Learned estimates of DFT results for possibly hypothetical materials (not first-principles results):

With ML-r2SCAN meta-GGA, we obtain for NbGe3IrOs3O16 [P1, No. 1] a static dielectric constant of 23.1.
With ML-r2SCAN meta-GGA, we obtain for Ca7BeMo8O32 [P1, No. 1] a static dielectric constant of 11.4.
With ML-r2SCAN meta-GGA, we obtain for AlHfTaN4 [P21/c, No. 14] a static dielectric constant of 72.
With ML-r2SCANh, we obtain for Li2MgSiO4 [I-42m] a static dielectric constant of 6.03.
With ML-r2SCAN+U and HSE06, we obtain for Y2NiCoO6 [P21/c, No. 14] a static dielectric constant of 17.4.
With ML-HSE06 hybrid DFT, we obtain for Pb3Ge2O8 [C2, No. 5] a static dielectric constant of 21.2.
With ML-r2SCAN+U and HSE06, we obtain for Ta2In3MoO12 [Amm2, No. 38] a static dielectric constant of 50.6.
With ML-r2SCAN+U, with HSE06's ε∞, we obtain for Na3Ni2GaO6 [C2/m, No. 12] a static dielectric constant of 9.9.
Calculations on BaNa2Tl3SF9 [P2/c] with ML-r2SCAN meta-GGA yield a static dielectric constant of 14.9.
Calculations on In2Te2S [C2/m] with ML-r2SCAN meta-GGA yield a static dielectric constant of 12.0.
Calculations on Be2Si2AsP3 [C2] with ML-r2SCAN meta-GGA yield a static dielectric constant of 10.1.
With ML-r2SCAN meta-GGA, we obtain for MgZnSO [P-42m, No. 111] a static dielectric constant of 7.7.
Calculations on EuYV2O8 [C2/c, No. 15] with ML-r2SCAN meta-GGA yield a static dielectric constant of 14.4.
Calculations on KAlSb4 [Pnma, No. 62] with ML-r2SCAN meta-GGA yield a static dielectric constant of 14.6.
With ML-r2SCAN+U and HSE06, we obtain for Lu2ScGaNiP4O17 [P-1, No. 2] a static dielectric constant of 9.5.
Calculations on SrInGaAs2 [P63mc] with ML-r2SCAN meta-GGA yield a static dielectric constant of 17.3.
Calculations on CaC2O5 [Cm, No. 8] with ML-HSE06 hybrid DFT yield a static dielectric constant of 5.51.
With ML-r2SCAN and r2SCAN+rVV10, we obtain for Rb2MgSiS4 [C2/c, No. 15] a static dielectric constant of 7.5.
With ML-HSE06 hybrid DFT, we obtain for BiFeS3 [R3c, No. 161] a static dielectric constant of 46.1.
With ML-r2SCAN meta-GGA, we obtain for LaY3Sc4Se8S4 [Cm, No. 8] a static dielectric constant of 19.0.
Calculations on cadmium hexacyanoosmate(II) (Cd2Os(CN)6) [P-31m, No. 162] with ML-r2SCAN meta-GGA yield a static dielectric constant of 7.4.
Calculations on Fe(OH)Br [C2/m, No. 12] with ML-r2SCAN+U and HSE06 yield a static dielectric constant of 7.4.
With ML-r2SCAN meta-GGA, we obtain for La4Bi2Te3 [P-3m1] a static dielectric constant of 21.1.
With ML-r2SCAN+U, with HSE06's ε∞, we obtain for chromium niobate (CrNbO4) [P2/c, No. 13] a static dielectric constant of 21.8.